Learned estimates of DFT results for possibly hypothetical materials (not first-principles results):

formula; space group; functional; result
Fe₂CdTbRb₂Se₃O₃; Cmcm; ML-r²SCAN + spin-orbit coupling; valence spin splitting coefficient α 0.0000 eV Å
Tl3MnF7; P4/mbm; ML-r²SCAN+U and HSE06; strongest infrared line 478 cm-1